This document contains no calculations or measurements, only machine-learned estimates of what each named method would give. Some random noise has been added.

If surrogate HSE06 is used for Cl at a site normally held by N immediately neighbouring the N monovacancy in cubic BN, the resulting neutral binding energy (referenced to the two isolated neutral defects, positive if pairing is favoured) is 3.11 eV.
The table lists the surrogate r2SCAN segregation energy (negative when the best interface site is more stable than a site inside the semiconductor) for an interstitial O atom where IrSi meets Si(110) (remark: an idealized interface) as -0.4 eV.
Note on an interstitial Cu atom next to Cr on the Mo sublattice in MoS2 (P63/mmc): binding energy (separated minus paired, all defects neutral) with surrogate HSE06 is 0.8 eV.
System: the Mn interstitial trapped by a single SV defect in silicon; functional: surrogate HSE06; interstitial trapping energy (energy before capture minus energy after, neutral charge states throughout): 2.9 eV.
At the surrogate r2SCAN level, the relaxed separation work for LiF(001) (rock salt structure) coated with Mo(110), with S at a dose of 9.5e14 cm^-2 at the boundary (remark: not checked against measurements) is 0.1 J/m².
Here the interfacial dopant segregation energy for one Sc atom in an interstitial position at an interface site in the Zr5Te4/Si(001) stack (remark: an idealized interface) is given by surrogate r2SCAN as about -2.43 eV.
[surrogate r2SCAN+rVV10] The relaxed film-substrate work of separation for the Ba(110)/B-ended VB2(0001) (aluminium diboride structure) interface with N at an areal density of 8.0 nm^-2 (remark: this method has passed no lab check, and failed one on pairs that react) is 1.8 J/m2.
